Surrogate-model predictions for materials that may not exist.

Formula & Functional & Remark & Result \\
\hline
a-SiSbTeS (atomic ratio Si:Sb:Te:S = 31:19:45:5) & ML-HSE06 & a learned potential made the glass & estimated band gap (tail states excluded) 1.64 eV \\
amorphous Se82Sn14Ta4 oxide & ML-HSE06 & a learned potential made the glass & estimated electronic gap counting tail states 4.19 eV \\